# Predictions of a model fitted to DFT for known or invented materials

[ML-DFT (r2SCAN)] NiPd2GaSi2 [Pnma]: ΔEf = -0.5 eV atom⁻¹
[ML-DFT (r2SCAN)] MoYN₂ [C2/m]: intraband plasma frequency = 1.8 eV
[ML-DFT (r2SCAN)] NbTi in contact with HfSiO₄ (remark: a learned potential made the glass): work of separation with slabs frozen at the interface geometry = 2.8 J/m²
[ML-hybrid DFT (HSE06)] Cs4KSc3F12 [Im-3m]: estimated Eg = 0.0 eV
[ML-r2SCAN+U] AlScNiO₄ [Imma], neutral scandium monovacancy (V_Sc), Sc-rich: energy of formation = 12.7 eV
[ML-hybrid DFT (HSE06)] CaK₂SiSe₄ [I-42m]: estimated Eg = 3.5 eV
[ML-DFT (r2SCAN)] SnCu₉Ni₆Tb₂ [P6/mmm] (remark: 4f levels left out): estimated Eg = 0.0 eV
[ML-r2SCAN+rVV10] a-B-Si-O (cation ratio B:Si = 77:23) (remark: a learned potential made the glass): elastic modulus = 32 GPa